Estimated by a model fitted to DFT

* P6/mmm YSi2(10-10) on P-4m2 InGaP2(100) [zincblende (110)]: estimated r²SCAN+rVV10 (remark: this method failed a lab check: work of separation) work of separation (WoS) 1 J m⁻²
* LaCd(111) deposited on NdCd(111): estimated r²SCAN+rVV10 work of separation (WoS) 2.5 J m⁻²